All values below are estimates from a machine-learned model of what the named method would give, not calculations or measurements. Some random noise has been added.

Result for the C-Mn pair (C_O–Mn_Sn) in rutile tin(IV) oxide (P4₂/mnm), ML-estimated HSE06 hybrid DFT level, binding energy Eb (isolated defects minus complex) for neutral pair from neutral constituents: 1.9 eV.
When the Sc(i)–P(S) complex in 2H-moly disulfide is treated with ML-estimated HSE06 hybrid DFT, the binding energy of the complex (neutral pair from neutral constituents, positive = bound) is 1.9 eV.
Based on ML-estimated HSE06 hybrid DFT, the binding energy (cost of moving the two defects far apart, all species neutral) for a pair of adjacent defects in 1L-MoTe2 comprising a vacant Mo site and Bi at a site normally held by Mo is estimated at about 0.7 eV.
The ML-estimated HSE06 hybrid DFT functional places the binding energy (positive if they attract) (between neutral defects) for interstitial B next to interstitial Cl in C (Fd-3m) at about 6.3 eV.
For interstitial N next to interstitial W in 4H-SiC (P63mc), the ML-estimated HSE06 hybrid DFT binding energy (positive if they attract) (between neutral defects) is about 3.2 eV.
Applied to the vacancy-Ti pair (V_Ga–Ti_Ga) in GaInO₄Zn (P2/m, ordered alloy), ML-estimated HSE06 hybrid DFT gives the pairing energy (positive means attraction) for neutral defects as about 3.1 eV.
The E$_{bind}$ for neutral defects (positive if bound) obtained with ML-estimated HSE06 hybrid DFT for an oxygen–sulfur defect pair (O$_\text{i}$–S$_\text{O}$) in tetragonal SrTiO$_3$ is 0.7 eV.
